Estimates, from a fitted model

We take the ML-estimated lattice constant a of Sm₃Bi₁₃Ir₄ (space group Pm3̄n) to be 9.24 Å.